Estimates, from a fitted model

Columns: ML-estimated melting point T_m [kelvins]; ML-estimated Debye temperature [K]; ML-estimated highest optical phonon frequency [cm-1]; ML-estimated total thermal conductivity [W/(m K)]; ML-estimated shear modulus G [GPa]
GaSb0.93Bi0.07 = 893 260 228 11 32.1
NbAl2 = 1995 526 415 26 93
CuInP2Te6 = 782 149 404 1.3 11.6
In2CuS3Cl = 1075 228 376 1.2 19.9
EuI3 = 841 116 144 1.0 8.4
VGa2 = 1289 409 302 5.4 75
ISe = 391 116 228 1.0 6.1
YbNi = 1197 202 177 24 27.7
GdO = 2836 366 293 16 82
Rb3SmCl6 = 1065 160 256 0.8 7.6
Lu2Rh3In5 = 1487 238 215 20 43.8
Ge12Os4Au = 1367 328 286 3.1 66
Cs2.85K0.15NdI6 = 925 98.1 138 0.42 5.01
InCo2 = 1281 295 245 16 47.1
K0.26Rb0.74Cl = 940 180 144 2.0 8.2
InAlO3 = 2206 605 725 14 100
Cd0.05Mg0.95O = 2631 845 539 14 116
Tm26Ru8C9 = 1724 256 471 3.0 53
NaHSe = 596 204 2328 2.3 8.5
Zr2Ni3B4 = 1993 571 706 22 124
KGe2AsSe6 = 771 173 329 0.71 10.8
K0.2Cs0.8Cl = 888 168 138 0.69 8.9
Tl3PS3 = 641 121 468 0.45 6.3
Pd2NiSb = 1331 241 211 25 40.1
Sr2InAg2O5 = 1513 300 571 1.6 38.6
Li3NdCl6 = 808 274 308 1.0 15.2
LaNi3S4 = 1520 349 356 3.7 44.2
Rb7TbCdCl12 = 927 168 269 0.56 8.2
K3SmBr6 = 938 142 187 0.72 6.8
GdErI3Br3 = 1025 125 206 0.74 8.6
BaCu2 = 959 175 198 33 14.3
K2Pd3 = 1005 195 228 39 17.8